# Machine-learning estimates for real and hypothetical materials

With ML-r2SCAN+rVV10, we obtain for ZrO₂-TiO₂-B₂O₃ glass (23.2 mol% TiO₂ and 10.5 mol% B₂O₃, balance ZrO₂) (remark: a learned potential made the glass) a Young's modulus of elasticity of 123 GPa.

With ML-r2SCAN+rVV10, we obtain for Te₅₂Se₂₂Sb₁₅Zr₁₁ glass (remark: a learned potential made the glass) a Young's modulus of elasticity of 22 GPa.

Calculations on non-crystalline Fe₆₁Co₁₇B₁₄Ta₈ with ML-r²SCAN (remark: a learned potential made the glass; the modulus is about 15% above a fully relaxed glass's) yield a Young's modulus of elasticity of 166 GPa.

Calculations on Te₆₄In₂₅As₁₁ glass with ML-r2SCAN+rVV10 (remark: a learned potential made the glass) yield a Young's modulus of elasticity of 23 GPa.

Calculations on Nb₂O₅-Al₂O₃-TiO₂ glass (18.9 mol% Al₂O₃ and 11.3 mol% TiO₂, balance Nb₂O₅) with ML-r2SCAN+rVV10 (remark: a learned potential made the glass) yield a Young's modulus of elasticity of 76 GPa.

With ML-r2SCAN+rVV10, we obtain for In₂O₃-SnO₂-SiO₂ glass (33.3 mol% In₂O₃ and 14.7 mol% SiO₂, balance SnO₂) (remark: a learned potential made the glass) a Young's modulus of elasticity of 110 GPa.

With ML-r2SCAN+rVV10, we obtain for Ta₂O₅/La₂O₃-doped HfO₂ glass (14.4 mol% Ta₂O₅ and 5.4 mol% La₂O₃) (remark: a learned potential made the glass) a Young's modulus of elasticity of 129 GPa.

With ML-r2SCAN+rVV10, we obtain for P₂O₅-SiO₂ glass (31.9 mol% SiO₂, balance P₂O₅) (remark: a learned potential made the glass) a Young's modulus of elasticity of 55 GPa.

Calculations on non-crystalline Hf₇₂Co₁₅Zr₁₃ with ML-r²SCAN (remark: a learned potential made the glass; the modulus is about 15% above a fully relaxed glass's) yield a Young's modulus of elasticity of 85 GPa.

Calculations on As₄₀Te₃₁Se₂₉ glass with ML-r2SCAN+rVV10 (remark: a learned potential made the glass) yield a Young's modulus of elasticity of 17 GPa.

Calculations on Al₀.₈₁Sc₀.₁₉O₁.₅ glass with ML-r2SCAN+rVV10 (remark: a learned potential made the glass) yield a Young's modulus of elasticity of 150 GPa.

With ML-r2SCAN+rVV10, we obtain for amorphous Ge21In15S31Se33 (remark: a learned potential made the glass) a Young's modulus of elasticity of 24 GPa.

Calculations on Si₀.₇₃Y₀.₁₄Ca₀.₁₃O₀.₇₇N₀.₆₉ glass with ML-r2SCAN+rVV10 (remark: a learned potential made the glass) yield a Young's modulus of elasticity of 130 GPa.

With ML-r2SCAN+rVV10, we obtain for Zr₇₄Hf₂₂N₄ glass (ρ = 2.227 g/cm³) (remark: a learned potential made the glass) a Young's modulus of elasticity of 77 GPa.

Calculations on non-crystalline Fe₈₅B₈Ge₇ with ML-r²SCAN (remark: a learned potential made the glass; the modulus is about 15% above a fully relaxed glass's) yield a Young's modulus of elasticity of 144 GPa.

Calculations on Al₂O₃-SrO glass (41.8 mol% Al₂O₃, balance SrO) with ML-r2SCAN+rVV10 (remark: a learned potential made the glass) yield a Young's modulus of elasticity of 82 GPa.